Surrogate-model predictions

Bi2Se3(0001) [R-3m] on AlAs(111)B [F-43m]; estimated r2SCAN+rVV10; interface separation energy: 0.34 J/m^2
Os(0001)/Si3N4(0001) (β-silicon nitride structure) interface; estimated r2SCAN+rVV10 (remark: this method failed its lab check); work of interfacial separation per unit area: 2.86 J/m^2
SrPd2(111) [Fd-3m] on YScO3(110) [Pnma]; estimated r2SCAN+rVV10 (remark: this method failed a lab check: work of separation); interface separation energy: 1.72 J/m^2
ZrRu(100) [Pm-3m] on SnO2(110) [P4_2/mnm]; estimated r2SCAN+rVV10 (remark: this method failed a lab check: work of separation); interface separation energy: 4.32 J/m^2
ZnGeAs2(101) [I-42d] on LiAlSi(110) [F-43m]; estimated r2SCAN+rVV10; interface separation energy: 1.02 J/m^2
Mg(10-11) [P6_3/mmc] on MgH2(100) [P4_2/mnm]; estimated r2SCAN+rVV10 (remark: this method failed a lab check: work of separation); interface separation energy: 0.71 J/m^2
RuB2(110) [Pmmn] on GaAs(100) [F-43m]; estimated r2SCAN+rVV10 (remark: this method failed a lab check: work of separation); interface separation energy: 1.72 J/m^2
Co2MnGe(100) [Fm-3m] on Mo2B(211) [I4/mcm]; estimated r2SCAN+rVV10; interface separation energy: 4.93 J/m^2